Surrogate-model predictions

Crystal, System, Theory, Binding energy (positive if bound) for Ta(Al)^{0} + C(i)^{2-} -> (Ta(Al)-C(i))^{2-} [eV]
rhombohedral LaAlO3, substitutional Ta on the Al site complexed with C in an interstitial position, ML-predicted HSE, 1.2